# Neural-network predictions

ML-r2SCAN meta-GGA run on (001)-oriented monoclinic Cs2FrYH6 surface (No. 4) finished: ionisation energy = 3.8 eV
ML-r²SCAN+rVV10 with HSE06 band edges run on Pd(111) on a TeO2(100) (paratellurite structure) substrate finished: electron barrier height = 2.1 eV